Within ML-DFT-r2SCAN, Fe4Pt4Ru [Fmmm] is found to have a rms Fermi velocity of 4.34 ×10⁵ m/s. Within ML-DFT-r2SCAN, Mg2PtSi2 [P4/mbm] is found to have a rms Fermi velocity of 7.45 ×10⁵ m/s. Al4FeRe [P4/mmm] was studied in ML-DFT-r2SCAN, where its rms Fermi velocity equals 3.38 ×10⁵ m/s. Si4Ni3Ge9Se15 [P2/m] was studied in ML-DFT-r2SCAN, where its rms Fermi velocity equals 3.20 ×10⁵ m/s.